ML estimates for real and hypothetical materials.

When the (112) surface of GdAlSi (space group I41md) is calculated with ML-DFT-r2SCAN, the E_surf is 1.12 J/m².
We ran ML-DFT-r2SCAN on the (102) face of Zn₂CdMgO₄ (space group I-42m) and found that its E_surf is 1.18 J/m².
When the (101) face of Co₃TaB₂ (space group P2₁/m) is calculated with ML-DFT-r2SCAN, the E_surf is 3.17 J/m².
When the (201) surface of C5Bi4 (space group C2/m) is calculated with ML-r2SCAN+rVV10, the E_surf is 0.27 J/m².